Estimated by a model fitted to DFT

[ML-estimated r2SCAN+rVV10] tetragonal MoO₂(100) grown on ZrS(001): ideal work of separation = 0.88 J/m2
[ML-estimated r2SCAN+rVV10] TaGe₂(0001) grown on CuBS₂(103) (remark: this method failed a lab check: work of separation): ideal work of separation = 1.37 J/m2
[ML-estimated r2SCAN+rVV10] ScAl₃(110) grown on Sn(101): ideal work of separation = 1.89 J/m2
[ML-estimated r2SCAN+rVV10] ZrAl₃(101) grown on HgPo(110): ideal work of separation = 1.85 J/m2